MgGaAlTe2Se2 in C2 was studied in ML-r²SCAN, where its total (electronic + ionic) dielectric constant equals 8.9.